Machine-learning estimates, not calculations

C2/c Ta6S(100) on P-6m2 WC(11-20) | ML-r2SCAN+rVV10 | work of interfacial separation: 4.22 J/m²
Fm-3m Ir(100) on I41md TaAs(103) | ML-r2SCAN+rVV10 | work of interfacial separation: 3.84 J/m²
P-3m1 SnS2(0001) on R-3m KSmS2(10-11) | ML-r2SCAN+rVV10 | work of interfacial separation: 0.22 J/m²
Nb6C5(110) on top of FeSn(10-10) | ML-r2SCAN+rVV10 | work of interfacial separation: 2.69 J/m²